Approximate values: calculated results with some random noise added.

We report the approximate PBE0 binding energy (positive if they attract) (C_O(0) + Li_i(+1) → C_O–Li_i(+1)) for C on O's site next to interstitial Li in beta-Ga2O3 (C2/m) as about 0.04 eV.
Checked the approximate HSE06 binding energy (positive if they attract) (Fermi level at the valence band's top) for S on As's site next to a vacancy of As in zinc-blende GaAs (F-43m) (remark: S_As–v_As can rearrange into a lower defect; v_As can rearrange into a lower defect) and got about 0.21 eV.
Approximate HSE06 puts the binding energy (positive if they attract) (Fermi level at the conduction band's bottom) for the O_F–V_Ca pair in fluorite CaF2 (remark: O_F–v_Ca(-3) may not be converged; O_F–v_Ca can rearrange into a lower defect) at -1.26 eV.
Estimated binding energy (positive if they attract) (N_O(+2) + Sc_Hf(-1) → N_O–Sc_Hf(+1)) for the N_O–Sc_Hf pair in HfZrO4 (Pc, long-range-ordered alloy) (approximate PBE0): about 0.39 eV.
For Al on Zr's site next to Cl on O's site in monoclinic ZrO2 (P21/c), approximate PBE0 gives the binding energy (positive if they attract) (Al_Zr(-1) + Cl_O(0) → Al_Zr–Cl_O(-1)) as about 1.60 eV.
The predicted binding energy (positive if they attract) (Mo_W(0) + N_S(-1) → Mo_W–N_S(-1)) for the Mo_W–N_S pair in 2H-WS2, using approximate r2SCAN, is about -0.3 eV.
Note on the Cl_S–Ta_W pair in 2H-WS2: binding energy (positive if they attract) (Cl_S(+1) + Ta_W(-1) → Cl_S–Ta_W(0)) with approximate r2SCAN is 0.73 eV.
The approximate r2SCAN data give the binding energy (positive if they attract) (O_F(-1) + Y_Ca(-1) → O_F–Y_Ca(-2)) for the O_F–Y_Ca pair in cubic CaF2 (remark: the host may rearrange around O_F–Y_Ca(-2); the host may rearrange around Y_Ca(-1)) as about -0.22 eV.
Note on the O_S–Re_W pair in 2H-WS2 (remark: the donor level of Re_W is probably too deep): binding energy (positive if they attract) (Fermi level at the valence band's top) with approximate HSE06 is about -0.05 eV.
For reference, the approximate HSE06 binding energy (positive if they attract) (Fermi level at the valence band's top) for Cl on Se's site next to a vacancy of Zn in zinc-blende ZnSe (F-43m) (remark: the host may rearrange around Cl_Se–v_Zn(+1); the host may rearrange around v_Zn(+1)) is 0.6 eV.
